A fitted model's guesses for possibly hypothetical materials (not calculations):

Calculations on Pt5Cu2Ag (Pbam) with ML-r2SCAN yield a reflectance at 550 nm of 69.3 %.